# A fitted model's guesses for known or invented materials

[ML-r²SCAN] Pt8Si3B (Cm): incompressibility = 215 GPa
[ML-r2SCAN+U+rVV10] orthorhombic Ba4CaScCoMoO12 (Pmmn, #59): predicted energy band gap = 0.5 eV